ML-r²SCAN+rVV10 predicts that the tetragonal Pd4S(100)/TiSi2(021) [Cmcm] interface (remark: this method failed a lab check) has a work of separation of 4.25 J/m².

ML-r²SCAN+rVV10 gives the fluorite CaF2(110)/Ruddlesden-Popper Ba2ZrS4(001) interface (remark: this method failed a lab check) a work of separation of 0.68 J/m².

ML-r²SCAN+rVV10 gives the cubic HoTl(111)/tetragonal Ti5Te4(110) interface (remark: this method failed a lab check) a work of separation of 1.28 J/m².

ML-r²SCAN+rVV10 gives the orthorhombic YF3(101)/tetragonal WO3(001) interface (remark: this method failed a lab check) a work of separation of 0.55 J/m².

ML-r²SCAN+rVV10 gives the bcc Li(100)/M'-GdTaO4(11-1) interface, lattice match 4 (remark: this method failed a lab check) a work of separation of 0.94 J/m².

ML-r²SCAN+rVV10 predicts that the orthorhombic LaScO3(111)/ZrSiTe4(110) [I4_1/amd] interface (remark: this method failed a lab check) has a work of separation of 0.69 J/m².

ML-r²SCAN+rVV10 gives the hexagonal Ti(0001)/cubic InSb(110) interface, lattice match 2 (remark: this method failed a lab check) a work of separation of 2.32 J/m².

ML-r²SCAN+rVV10 predicts that the tetragonal Mo5Ge3(110)/α-BiTaO4(010) interface (remark: this method failed a lab check) has a work of separation of 1.44 J/m².

ML-r²SCAN+rVV10 predicts that the cubic FeNi3(111)/cubic GaP(111)B interface (remark: this method failed a lab check) has a work of separation of 2.78 J/m².

ML-r²SCAN+rVV10 predicts that the cubic RuAl(111)/trigonal MgBe2N2(0001) interface (remark: this method failed a lab check) has a work of separation of 1.99 J/m².

ML-r²SCAN+rVV10 gives the fcc Au(100)/hexagonal LaBr3(11-20) interface (remark: this method failed a lab check) a work of separation of 0.32 J/m².

ML-r²SCAN+rVV10 predicts that the tetragonal SnO(001)/tetragonal SnO2(100) interface (remark: this method failed a lab check) has a work of separation of 0.63 J/m².

ML-r²SCAN+rVV10 predicts that the cubic CdSe(110)/orthorhombic W2C(101) interface (remark: this method failed a lab check) has a work of separation of 2.16 J/m².

ML-r²SCAN+rVV10 predicts that the fcc Au(111)/cubic ZrOS(100) interface (remark: this method failed a lab check) has a work of separation of 1.29 J/m².

ML-r²SCAN+rVV10 predicts that the tetragonal BaNb4O6(001)/α-CdP2(100) interface, lattice match 2 (remark: this method failed a lab check) has a work of separation of 0.77 J/m².

ML-r²SCAN+rVV10 predicts that the η′-Cu6Sn5(110)/cubic BAs(110) interface (remark: this method failed a lab check) has a work of separation of 1.47 J/m².